A fitted model's guesses for materials that may not exist:

* CuAl2ScTa3O13 [P21], interstitial H: an ML model of the study of a defect (r2SCAN, against HSE06's band edges) (remark: further charges may be stable) mid-gap defect formation energy in the most favourable chemical-potential limit 0.1 eV
* BaAg₂SiSe₄ [I222], Si antisite on the Se site, optimal growth conditions for forming the defect: ML-r2SCAN+rVV10 with HSE06 band edges (remark: further charges may be stable) E_form (EF at midgap) 2.6 eV
* Zn₂P₂O₇ [C2/m], substitutional Ag impurity at the Zn site, optimal growth conditions for forming the defect: ML-r2SCAN with HSE06 band edges (remark: further charges may be stable) E_form (EF at midgap) 0.4 eV
* AgGaSe₂ [I4̄2d], vacancy on the Se sublattice, optimal growth conditions for forming the defect: ML-r2SCAN+rVV10 with HSE06 band edges (remark: further charges may be stable) E_form (EF at midgap) 1.8 eV